| formula | symmetry | system | theory | remark | result |
|---|---|---|---|---|---|
| AlAs1−xPx (x = 0.3125)/ZnS (substrate: GaAs(110)) | - | - | ML-HSE06 with spin–orbit coupling | this method failed a lab check | conduction band offset E_c(ZnS) − E_c(AlAs0.6875P0.3125) -0.13 eV |
| NaBa2AcTe4 | P2/m, #10 | tellurium-site arsenic (AsTe) | ML-hybrid DFT (HSE06) | further charges may be stable | transition level ε(−/0) measured from the VBM 0.78 eV |
| Y4AuC2 | Cmcm, #63 | - | ML-DFT (r2SCAN) | - | predicted E_g 0.00 eV |
| Hf35Si29Mo7Pd3 | Cc, #9 | - | ML-DFT (r2SCAN) | - | E_f -0.79 eV per atom |